We used a machine-learned model to estimate what the named method would give for every value below; these are not calculations or measurements. Some random noise has been added.

The ML-estimated HSE06 functional places the neutral-pair binding energy (positive when the pair is more stable than its separate neutral parts) for Ni on a host lattice site next to the Ca-on-Si substitution in Si (Fd-3m) at 1.5 eV.
The value we adopt for the ML-estimated HSE06 pair binding energy (neutral charge states, negative if unbound) of Zn at an interstitial site immediately neighbouring an extra Co atom between lattice sites in SiGe, ordered as zinc blende (the real alloy is random) is 1.4 eV.
For the S4V complex in Si (Fd-3m) after capturing one Pt atom in an interstitial position, we find the ML-estimated HSE06 sequential binding energy (energy with which the preformed neutral cluster holds one further neutral interstitial) to be about 1.47 eV.
For interstitial Cr directly beside the Au interstitial in Ge (Fd-3m), we find the ML-estimated HSE06 binding energy (separated minus paired, all defects neutral) to be 0.7 eV.
With ML-estimated HSE06, the binding energy for the nearest-neighbour pair of substitutional Hf on the Si site and Mn at an interstitial site in silicon (remark: all defects neutral) is 1.54 eV.
As for one N atom in place of a host Si atom in the first coordination shell of interstitial Pt in SiGe, ordered as zinc blende (the real alloy is random), the defect-pair binding energy (all species neutral, positive for attraction) with ML-estimated HSE06 comes out at 1.0 eV.
Entry for Li occupying one Ge site and Fe substituting for Ge on neighbouring sites in Ge (Fd-3m) (remark: all defects neutral): ML-estimated HSE06 binding energy = 1.53 eV.
The ML-estimated HSE06 prediction for the neutral-pair binding energy of Sn substituting for Si and a single Cu atom replacing Si side by side in SiGe, ordered as zinc blende (the real alloy is random) is 0.2 eV.
Entry for a single Sr atom replacing Si paired with Ca occupying one Si site at nearest-neighbour distance in silicon: ML-estimated HSE06 pair binding strength (energy by which the neutral pair lies below its separate neutral constituents) = about 2.43 eV.
The ML-estimated HSE06 prediction for the neutral-pair binding energy (positive when the pair is more stable than its separate neutral parts) of a substitutional Ga atom directly beside C at an interstitial site in Ge is 1.20 eV.
ML-estimated HSE06 puts the pair binding energy (neutral charge states, negative if unbound) for Si substituting for Ge next to one N atom in place of a host Ge atom in Ge (Fd-3m) at 0.1 eV.
The table lists the ML-estimated HSE06 trap binding energy (last interstitial only, all species neutral, positive if trapped) for the Cu_i defect bound to a single B2V defect in silicon as 3.2 eV.
For a system consisting of a single Li atom replacing Si and one Be atom in place of a host Si atom on neighbouring sites in SiGe, ordered as zinc blende (the real alloy is random), the ML-estimated HSE06 pairing energy (isolated neutral defects minus neutral pair, positive if bound) is 1.0 eV.
ML-estimated HSE06 binding energy (separated minus paired, all defects neutral) for the Ta interstitial and Sb on the Ge sublattice in adjacent positions in the germanium lattice: 0.2 eV.
As for a pair of adjacent defects in silicon comprising Ga occupying one Si site and substitutional Pd on the Si site, the binding energy (energy released when two neutral defects form a neutral pair) with ML-estimated HSE06 comes out at 0.7 eV.
For reference, the ML-estimated HSE06 defect-defect binding energy for Fe occupying one Si site directly beside interstitial Cr in SiGe, ordered as zinc blende (the real alloy is random) (remark: all defects neutral) is 2.21 eV.
ML-estimated HSE06 binding energy for one Cr atom in place of a host Si atom paired with the N-on-Si substitution at nearest-neighbour distance in SiGe (remark: all defects neutral): about 1.3 eV.
